Machine-learning estimates, not calculations

compound & functional & ideal work of separation [J/m²] \\
\hline
tetragonal TiAl3(001)/cubic ScB12(100) & ML-r²SCAN+rVV10 & 4.5 \\